Calculated results with some random noise added

Nb on Hf's site next to Sr on Hf's site in monoclinic HfO2 was studied in approximate HSE06, where its complex binding energy for total charge -2 equals 0.09 eV.